Estimated by a model fitted to DFT

## SiC in F-43m, Ru in interstitial configuration with charge +3, 3C
ML-estimated HSE06 results
hopping barrier for long-range diffusion: 3.1 eV

## Y2O3 in Ia-3, Mn migration by the vacancy mechanism, bixbyite, on Y's site, paired with a vacancy of Y, charge -4
ML-predicted r2SCAN results
migration enthalpy: 2.22 eV

## ZnS in F-43m, selenium migration by the interstitial mechanism, zinc-blende, charge -2
surrogate r2SCAN results
migration barrier: 0.93 eV

## C in Fd-3m, Se hopping via vacancies, diamond-cubic, on C's site, paired with a vacancy of C, charge +1
ML-estimated HSE06 results
migration energy: 9.27 eV